These calculated values have been blurred a little, so none is exact

monoclinic gallium oxide, Zn at the Ga position paired with Fe at the Ga position (ZnGa–FeGa) by approximate HSE06 → complex binding energy (positive if bound) for (Fe<sub>Ga</sub>-Zn<sub>Ga</sub>)<sup>2+</sup> formed from Fe<sub>Ga</sub><sup>+</sup> + Zn<sub>Ga</sub><sup>+</sup> 0.02 eV